Machine-learning estimates, not calculations

Fm-3m Ir(100) on Pnma SrY2O4(001) by ML-predicted r2SCAN+rVV10 (remark: this method failed a lab check: work of separation) → work of separation 1.9 J/m²
Fdd2 Ag2O3(010) on F-43m BP(110) by ML-predicted r2SCAN+rVV10 → work of separation 4.8 J/m²